Surrogate-model predictions

m-HfO2, N–Cd complex (N_i–Cd_Hf) by estimated DFT-HSE06 (remark: shallow levels aren't counted) => trap level E_t − E_v (3−/5−) 4.14 eV
AlN, Ni–Fe complex (NiAl–FeAl) by ML-predicted DFT-HSE06 (remark: shallow levels aren't counted) => trap level E_t − E_v (0/1−) 1.55 eV